Machine-learning estimates for materials that may not exist (not first-principles results)

With ML-HSE06+SOC, we obtain for a GaAs0.1875Sb0.8125/Al0.6875Ga0.3125Sb heterostructure on InP(001) (remark: this method failed a lab check) a conduction band step from GaAs0.1875Sb0.8125 to Al0.6875Ga0.3125Sb of 0.15 eV.
Calculations on InP/In0.8125Ga0.1875As0.6875P0.3125 on InP(001) with ML-HSE06+SOC (remark: this method failed a lab check) yield a conduction band step from InP to In0.8125Ga0.1875As0.6875P0.3125 of -0.29 eV.
With ML-HSE06+SOC, we obtain for an In0.625Ga0.375As0.5625P0.4375/Hg0.125Zn0.375Mg0.5Se heterostructure on ZnTe(001) (remark: this method failed a lab check) a conduction band step from In0.625Ga0.375As0.5625P0.4375 to Hg0.125Zn0.375Mg0.5Se of 0.53 eV.
Calculations on a gallium arsenide/In0.5625Al0.125Ga0.3125P heterostructure on GaAs(110) with ML-HSE06+SOC (remark: this method failed a lab check) yield a conduction band step from GaAs to In0.5625Al0.125Ga0.3125P of 0.21 eV.